ML estimates (not first-principles results)

compound & symmetry & case & functional & remark & result \\
\hline
amorphous Si50Al33Ta17 oxide & - & - & an ML model of a learned potential & - & density 3.24 g/cm³ \\
Co solute in Pt at 600 K & - & - & ML-DFT (r2SCAN) & - & free energy of segregation to grain boundaries 0.05 eV \\
Au solute in Al at 900 K & - & - & ML-DFT (r2SCAN) & - & free energy of segregation to grain boundaries -0.43 eV \\
LaAl$_{0.5}$Sc$_{0.5}$O$_{3}$–NaSbO$_{3}$ heterointerface, coherently strained to (001)-oriented NaTa$_{0.5}$Sb$_{0.5}$O$_{3}$ & - & - & an ML model of a dielectric-dependent hybrid with spin–orbit coupling & this method failed a lab check & electron barrier from the first layer into the second -3.57 eV \\
(10-10)-oriented rhombohedral Sm$_{6}$CrO$_{12}$ surface & R-3 & - & ML-DFT (r2SCAN) & - & adsorption energy of H by r2SCAN -1.98 eV \\
hexagonal NaH (sodium hydride) & P6$_{3}$mc & - & ML-r2SCAN and r2SCAN+rVV10 & - & static permittivity 6.17 \\
InP(110)/Pd$_{3}$P$_{2}$S$_{8}$(0001) junction & - & - & ML-r2SCAN+rVV10 & this method failed a lab check & work of separation 0.16 J/m² \\
(001)-oriented tetragonal Sc$_{2}$TiZnO surface & P4/mmm & - & ML-DFT (r2SCAN) & - & work function 3.18 eV \\
tetragonal Ag$_{2}$SiP$_{2}$ & I-42d & - & ML-hybrid DFT (HSE06) & - & electronic permittivity 11.1 \\
cubic LaAlAg$_{3}$Br$_{9}$ & Fm-3m & - & ML-DFT (r2SCAN) & - & shear modulus 8.0 GPa \\
amorphous Co65B16Ga19 & - & - & ML-DFT (r2SCAN) & a learned potential made the glass; the modulus is about 15% above a fully relaxed glass's & Young's modulus 150 GPa \\
Ti3Au4 & P21/m & - & ML-DFT (r2SCAN) & - & energy of formation -0.44 eV/atom \\
amorphous Sb90Ti10 oxynitride with 7% N & - & - & an ML model of a learned potential & - & density 4.83 g/cm³ \\
BaCaMgSb2 & Cmc21 & neutral magnesium vacancy (V_Mg), Mg-rich & ML-r2SCAN+rVV10 & - & defect formation energy 2.44 eV \\
triclinic Na$_{6}$Sr$_{3}$Mg$_{6}$AlAs$_{9}$ & P-1 & Mg$_\text{Sr}$ & ML-r2SCAN with HSE06 band edges & further charges may be stable & transition level above valence band (0/-1) 1.93 eV \\
monoclinic NdCdH$_{11}$C$_{14}$O$_{7}$ & P2/c & - & ML-DFT (r2SCAN) & - & mean lattice thermal conductivity with one isotope of each element at 300 K by the Boltzmann equation in r2SCAN 1.57 W/(m K) \\
In$_{0.75}$Al$_{0.25}$As–InP heterointerface, coherently strained to (001)-oriented GaSb & - & - & ML-HSE06 with spin–orbit coupling & this method failed a lab check & hole barrier from the first layer into the second 0.18 eV \\
amorphous SiO2/HfO2 with an oxide layer of 50% Lu and 50% W & - & - & ML-DFT (r2SCAN) & a learned potential made the glass; this method failed a lab check; the HfO2 is largely crystalline & threshold shift -0.099 V \\
Zn2Co9Cu3Au10 & P4mm & - & ML-DFT (r2SCAN) & - & estimated band gap 0.00 eV \\
amorphous Si40Sr38Al22 oxide & - & - & ML-hybrid DFT (HSE06) & a learned potential made the glass & estimated gap with tail states 5.30 eV \\
Bi2SbNbO2N4 & Pmn21 & (110) surface & ML-DFT (r2SCAN) & - & surface energy 0.83 J/m2 \\
film of Pt(100) on AgCoO$_{2}$(0001) & - & - & ML-r2SCAN+rVV10 with HSE06 band edges & this method failed a lab check & electron barrier 1.54 eV \\
monoclinic Ca$_{4}$Ni$_{3}$O$_{10}$ & P2$_{1}$/c & - & ML-DFT (r2SCAN) & - & shear modulus 66 GPa \\
Tb18HfFe3Te7P & P63mc & - & ML-DFT (r2SCAN) & - & plasma frequency 1.30 eV \\